amorphous 57.5La2O3-26.8BaO-15.7MgO (mol%)
functional: ML-r2SCAN+rVV10
remark: a learned potential made the glass
formation energy: -3.45 eV/atom